Output of a DFT surrogate for possibly hypothetical materials (not calculations):

[ML-HSE06] Rb3ScAs2 (Ibam): estimated smallest direct gap including spin–orbit coupling (SOC) = 1.4 eV
[ML-r2SCAN+rVV10, against HSE06's band edges] BiCuP2Se6 (P-31c), interstitial F: depth ΔE of the deepest defect level from the closer of E_c and E_v = 0.37 eV
[ML-r2SCAN] SrCa5Cu3BPt3 (Pm): minimum plasma frequency = 2.1 eV
[ML-r2SCAN+rVV10 and r2SCAN] GaSiSe3 (I4mm): binding energy of the electron polaron = 18 meV
[ML-r2SCAN] monoclinic Cu3FeMn2O6 (C2/m, monoclinic): E(lowest non-FM order) − E(FM) = -35 meV per magnetic atom
[ML-r2SCAN] tetragonal TaMo2Sn (P42/mmc, tetragonal): total DOS at the Fermi energy = 0.49 per eV per atom
[ML-r2SCAN with HSE06 band edges] ErGa2/CdZnTe2(110) interface (remark: this method failed a lab check; 4f levels left out): E_F − E_v at the interface = 1.0 eV
[ML-r2SCAN] Mg3RuNi (C2/m): T_MFA = 235 K
[ML-r2SCAN] Heusler Pd2TiIn: C11 = 170 GPa
[ML-r2SCANh] monoclinic Zn16Al15SbO16N16 (Cm, monoclinic): cell volume per atom = 11 Å³/atom
[ML-r2SCAN] ZrNi5Si2 (Pmmm): reflectivity at 650 nm = 61 %
[ML-r2SCAN+U] tetragonal SrCo2V2O8 (I41/acd, tetragonal): longitudinal elastic wave velocity (v_l) = 6.1 km s⁻¹